Estimates, from a fitted model

compound | ML-estimated Debye temperature [K]
ZrFe2Si2: 515
BaCe0.92Y0.08O2.925: 368
Lu4MgCo (F-43m): 202
Sr4LaGe3SbTe13: 172
Fe0.41Cr0.59Co2: 481
HfFeGe3: 331
Pt5CdGe: 239
P2PdSi2: 443